Output of a DFT surrogate for real and hypothetical materials (not simulated directly):

| formula | symmetry | functional | refractive index at 589 nm |
|---|---|---|---|
| CsKZnSn | P21/m | ML-r²SCAN shifted to the HSE06 gap | 3.95 |